Machine-learning estimates for materials that may not exist.

Calculations on non-crystalline In0.7Si0.15K0.15O1.43 with ML-r2SCAN+rVV10 (remark: a learned potential made the glass) yield a ρ of 5.65 g/cc.
Calculations on amorphous Al46Ti25Si21P8 oxide with ML-r2SCAN+rVV10 (remark: a learned potential made the glass) yield an energy of formation ΔE_f of -3.10 eV per atom.
Calculations on Pd3V3YLaS8 (P3m1) with ML-r²SCAN yield an electron-phonon resistivity at 300 K of 160 μΩ cm.
With ML-r²SCAN, we obtain for a neutral Li vacancy (V_Li) in Li4B3C5 (Cmm2) (at the Li-rich extreme) an energy of formation of 1.48 eV.
With an ML model of a dielectric-dependent hybrid + SOC, we obtain for β-Al1.25Ga0.75O3/β-Al0.5Ga1.5O3 on β-AlIn0.25Ga0.75O3(−201) (remark: this method failed a lab check) a VBO (β-Al1.25Ga0.75O3 relative to β-Al0.5Ga1.5O3) of -0.25 eV.
With ML-r2SCAN+rVV10, we obtain for rhombohedral Ba2PCl(0001) with a cubic BAs(110) overlayer (remark: this method failed a lab check) a work of interfacial separation of 0.33 J/m^2.
With ML-r²SCAN, we obtain for MgZr4(PO4)6 (R-3) an enthalpy of formation of -2.99 eV per atom.
Calculations on Fm-3m LiBr(100) on P63/mmc WS2(0001) with ML-r2SCAN+rVV10 with HSE06 band edges yield a VBO (LiBr relative to WS2) of -1.63 eV.
With ML-r2SCAN+U, we obtain for a trirutile MgSb2O6(100) slab (from the bulk band edges) an ionization potential of 8.75 eV.
Calculations on a neutral As vacancy (V_As) in TaCu3As3Au7Se13 (I-4) (at the As-rich extreme) with ML-r2SCAN+rVV10 yield an energy of formation of 1.55 eV.
Calculations on cubic ZrIr3(100)/cubic AlAs(110) with ML-r2SCAN+rVV10 with HSE06 band edges (remark: this method failed a lab check) yield a Schottky barrier Φ_n of 0.83 eV.
Calculations on Ni9Co4Mg6La5Ca (I4mm) with ML-r²SCAN yield an enthalpy of formation of -0.12 eV per atom.
Calculations on non-crystalline Si0.53La0.34Hf0.13O1.83 with ML-r2SCAN with HSE06's shift (remark: a learned potential made the glass; this method failed a lab check) yield an estimated Tauc gap of 6.29 eV.
Calculations on NbGa4GeB2 (I4/mcm) with ML-r²SCAN yield a plasma frequency ω_p of 4.62 eV.
Calculations on the Ti2N/AlN(000-1) metal-semiconductor junction with ML-r²SCAN yield a specific interface energy γ_i of 1.61 J/m^2.
With ML-r2SCAN with HSE06 band edges, we obtain for the PtGa2/diamond(111) metal-semiconductor junction (remark: this method failed a lab check) a Schottky barrier Φ_n of 4.42 eV.